Neural-network predictions for real and hypothetical materials (not first-principles results)

Ni3AgAs3 in Imma by ML-r2SCAN+rVV10 => formation energy -0.2 eV per atom
LiGeO2F in Pbca by ML-r2SCAN+rVV10 => formation energy -2.3 eV per atom
NaLi2Mn2SiNi3Sn4 in P3 by ML-DFT-r2SCAN => formation energy -0.3 eV per atom
AlMnInO5 in Cm by ML-r2SCAN+U => formation energy -2.3 eV per atom